Estimates, from a fitted model

# ML-estimated work function [electronvolts]; ML-estimated Debye temperature θ_D [K]
RbSn2Cl5 4.4 170
NaFe0.9Co0.1Sb 2.9 230
TiMn3C4 4.1 740
Pr0.9La0.1B5.87 2.9 690
Ni3O 4.8 380
Se8Zn2Ge3 5.3 220
Cd0.51Hg0.49Se 5.0 160
ErS2 4.6 310
ZnNiGe (P63/mmc, no. 194) 4.7 340
Nb5Al4 4.2 460
SnP2Se6 4.8 170
Ta0.985S1.4Se0.6 5.7 220
TiHPd2Pt 4.8 270
Tm4CuCoO8 4.7 370
GeNb2S6 5.5 290
YbNi4 4.1 330
Ag0.65Ge0.35 (P63/mmc) 4.4 220